Machine-learning estimates, not calculations

Calculations on Pm-3m NiAl(110) on Pna21 BeSiN2(010) with ML-r2SCAN+rVV10 (remark: this method failed a lab check: work of separation) yield a work of interfacial separation of 2.05 J/m^2.